Task: estimate the ML model of a dielectric-dependent hybrid + SOC result for a SrSnxGe1−xO3 (x = 0.75)/KTaxNb1−xO3 (x = 0.5) heterostructure, coherently strained to (001)-oriented GdScO3 (remark: this method failed a lab check).
Answer: electron barrier from the first layer into the second -0.44 eV

Q: What does an ML model of a dielectric-dependent hybrid + SOC give for a Ba0.5Ca0.5Hf0.25Ti0.75O3/KNbO3 heterostructure, coherently strained to (001)-oriented LaGaO3 (remark: this method failed a lab check)?
A: The electron barrier from the first layer into the second is -0.73 eV.

Task: estimate the ML model of a dielectric-dependent hybrid + SOC result for La0.5Y0.5ScO3/SrTiO3 on SrTiO3(001) (remark: this method failed a lab check).
Answer: electron barrier from the first layer into the second -2.71 eV

Q: What does an ML model of a dielectric-dependent hybrid + SOC give for a KNbxSb1−xO3 (x = 0.75)/LaxY1−xInO3 (x = 0.5) heterostructure, coherently strained to (001)-oriented Sr0.5Ca0.5ZrO3 (remark: this method failed a lab check)?
A: The electron barrier from the first layer into the second is 1.85 eV.

Task: estimate the ML model of a dielectric-dependent hybrid + SOC result for SrHfO3/AgNbO3 on PbZr0.5Sn0.5O3(001) (remark: this method failed a lab check).
Answer: electron barrier from the first layer into the second -2.94 eV

Q: What does an ML model of a dielectric-dependent hybrid + SOC give for a BiAlxLu1−xO3 (x = 0.75)/KTaxNb1−xO3 (x = 0.75) heterostructure, coherently strained to (001)-oriented KTa0.25Sb0.75O3 (remark: this method failed a lab check)?
A: The electron barrier from the first layer into the second is -0.17 eV.

Q: What does an ML model of a dielectric-dependent hybrid + SOC give for a PbTiO3/CaxPb1−xSnO3 (x = 0.5) heterostructure, coherently strained to (001)-oriented AgNbO3 (remark: this method failed a lab check)?
A: The electron barrier from the first layer into the second is 0.82 eV.

Q: What does an ML model of a dielectric-dependent hybrid + SOC give for a Ca0.5Pb0.5Zr0.5Hf0.5O3/LaAlxSc1−xO3 (x = 0.25) heterostructure, coherently strained to (001)-oriented BaTiO3 (remark: this method failed a lab check)?
A: The electron barrier from the first layer into the second is 0.78 eV.